| Crystal | Symmetry | System | Method | Remark | Result |
|---|---|---|---|---|---|
| Sn5O6(110) surface | C2/m | - | ML-r2SCAN+rVV10 | - | surface formation energy 0.35 J/m² |
| Mg3BeCrS7 | P63 | - | ML-DFT (r2SCAN) | - | hole effective mass mh* 1.62 m_e |
| Na-doped Pd at 450 K | - | - | ML-DFT (r2SCAN) | - | Gibbs free energy of grain boundary segregation -0.28 eV |
| Am2O(CN2)2(20-1) surface | C2/c | from the bulk band edges | ML-hybrid DFT (HSE06) | - | ionization potential 5.68 eV |
| Al(100)/monolayer BiOBr junction | - | - | ML-r2SCAN+rVV10 | - | unrelaxed interfacial cleavage energy 0.26 J/m² |
| melt-quenched amorphous Al0.49Si0.38Ta0.13O1.82 | - | - | an ML model of a learned potential | - | mass density 3.25 g/cm3 |
| amorphous Si56Ca29Zr15 oxide | - | - | ML-DFT (r2SCAN) | a learned potential made the glass | zero-frequency dielectric constant 8.6 |
| GdMn3Be4Fe12Ir4 | P21 | - | ML-hybrid DFT (HSE06) | - | predicted E_gap 0.00 eV |
| amorphous Al41Si24La23Ca12 oxynitride with 16% N | - | - | ML-r2SCAN+rVV10 | a learned potential made the glass | mass density 3.91 g/cm3 |
| La2Pt6AgMg | I4mm | - | ML-DFT (r2SCAN) | - | predicted E_gap 0.00 eV |
| Cu2CdSnTeSe3 | Cm | H interstitial | ML-hybrid DFT (HSE06) | further charges may be stable | (+/0) thermodynamic transition level above the valence band edge 0.60 eV |
| Co4P2O11 | Pmm2 | - | ML-DFT (r2SCAN) | - | elastic shear modulus 52 GPa |
| BaCa2(SiO3)2F2 | Cmcm | F vacancy | ML-hybrid DFT (HSE06) | further charges may be stable | acceptor ionization energy (0/-) 6.39 eV |
| amorphous As30Ga18Se27Si25 | - | - | ML-hybrid DFT (HSE06) | a learned potential made the glass | predicted bandgap energy with band tails omitted 2.11 eV |
| Co4TiSe4 | I-42m | - | ML-DFT (r2SCAN) | - | direction-averaged coefficient of linear thermal expansion (CLTE) at 300 K 12.0 10⁻⁶/K |
| K2CaBe2SnCl10 | P21/m | - | ML-r2SCAN+rVV10 | - | electron effective mass 2.65 m_e |
| LaCrTiO6 | P-31c | (0001) surface, from the bulk band edges | ML-DFT (r2SCAN) | - | ionization potential 4.25 eV |
| Hf3Ga3P5Se6S9 | C2 | - | ML-r2SCAN+rVV10 | - | electron effective mass 1.25 m_e |
| Zr5Ga3(101) surface | I4/mcm | - | ML-DFT (r2SCAN) | - | r2SCAN-calculated fluorine adsorption energy ΔE_F -3.05 eV |
| C4H6YFO6(100) surface | C2/m | from the bulk band edges | ML-hybrid DFT (HSE06) | - | ionization potential 7.95 eV |
| Ca8Mg2FeSi4Ag2 | P42/mcm | - | ML-DFT (r2SCAN) | - | elastic shear modulus 29.6 GPa |
| amorphous Hf56Ba34Ni10 oxide | - | - | ML-r2SCAN+rVV10 | a learned potential made the glass | ΔEf -3.45 eV/atom |
| amorphous Si88N12 oxynitride with 48% N | - | - | ML-DFT (r2SCAN) | a learned potential made the glass | zero-frequency dielectric constant 6.68 |
| SrRhAu2 | R-3m | - | ML-DFT (r2SCAN) | - | plasma frequency 3.36 eV |